Estimated by a model fitted to DFT

| Compound | Symmetry | Case | Method | Result |
|---|---|---|---|---|
| zinc-blende SiC | - | magnesium on the carbon site next to interstitial chromium | estimated HSE06 | binding energy of the complex formed via Mg_C(-1) + Cr_i(+1) → Mg_C–Cr_i(0) 2.77 eV |
| monoclinic Ga2O3 | - | one Cl atom in place of a host O atom immediately neighbouring As at a site normally held by Ga | ML-predicted HSE06 | energy released by the reaction As_Ga(+2) + Cl_O(+1) → As_Ga–Cl_O(+3) -1.03 eV |
| 2H-WS2 | P63/mmc | first-neighbour pair formed by Nb substituting for W and W at a site normally held by S | ML-HSE06 | defect-pair binding energy for Nb_W(-1) + W_S(0) + h⁺ → Nb_W–W_S(0) 0.27 eV |
| corundum (Al2O3) | - | first-neighbour pair formed by an interstitial F atom and Y substituting for Al | estimated HSE06 | binding energy associated with Y_Al(0) + F_i(+1) → Y_Al–F_i(+1) 0.74 eV |